A fitted model's guesses for possibly hypothetical materials

Ag6TaNbS8 [P-4m2] by ML-r2SCAN+rVV10 => elastic constant (C44) 7.4 GPa
Tb3CuGeSe7 [P63] by ML-r2SCAN => elastic constant (C33) 58 GPa